Students should remember that RbPdC2 has an ML-estimated elastic modulus E of 44.9 GPa.
The ML-estimated Young's modulus E characteristic of ZrNiAs is 194 GPa.